Estimated by a model fitted to DFT

Compound; Symmetry; System; Theory; Remark; Result
cubic GaSb; -; Si_Ga-Mn_Ga associate; ML-predicted HSE06; -; E_b (positive means attraction) for Mn_Ga¹⁻ + Si_Ga¹⁺ -> (Mn_Ga-Si_Ga)⁰ 0.27 eV
diamond cubic Si; Fd-3m; Sb on Si's site next to vanadium (V, which isn't a vacancy) on Si's site; ML-predicted HSE06; shallow levels aren't counted; (2+/1+) charge transition level below the CBM 1.02 eV
3C-SiC; F4̄3m; Sb_Si-S_C associate; ML-predicted HSE06; -; E_b (positive means attraction) for S_C²⁺ + Sb_Si¹⁺ -> (S_C-Sb_Si)³⁺ -1.55 eV
HfSiO₄; I4₁/amd; v_Hf-Mg_Si associate; ML-HSE06; -; E_b (positive means attraction) for neutral pair from neutral constituents 2.43 eV
GaInAs₂; P4̄m2; aluminum hopping between interstitial positions, ordered zinc-blende, 1+ charge state; surrogate r²SCAN; -; migration barrier 0.95 eV
α-quartz SiO2; P3221; Ca on Si's site next to Cd on Si's site; estimated HSE06; shallow levels aren't counted; (1-/2-) charge transition level above the VBM 3.4 eV
ZrHfO₄; Pc; Br_O-Be_Zr associate, ordered arrangement of the alloy atoms; ML-predicted HSE06; -; E_b (positive means attraction) for Be_Zr²⁻ + Br_O¹⁺ -> (Be_Zr-Br_O)¹⁻ 1.97 eV
hexagonal GaN; -; Nᵢ-Sn_Ga associate; estimated HSE06; shallow levels aren't counted; (1+/0) charge transition level above the VBM 1.79 eV
BAs; F4̄3m; tantalum hopping between interstitial positions, zinc-blende, 3+ charge state; ML-r²SCAN; -; migration barrier 2.48 eV
zinc-blende SiGe; -; Cuᵢ-O_Si associate, ordered arrangement of the alloy atoms; ML-HSE06; shallow levels aren't counted; (1+/0) charge transition level below the CBM 0.49 eV
C; Fd-3m; O on C's site next to interstitial Cu; ML-predicted HSE06; -; E_b (positive means attraction) for p-type limit, E_F = E_v -0.41 eV
tetragonal TiSrO₃; -; Feᵢ-v_Ti associate; ML-HSE06; -; E_b (positive means attraction) for neutral pair from neutral constituents 4.3 eV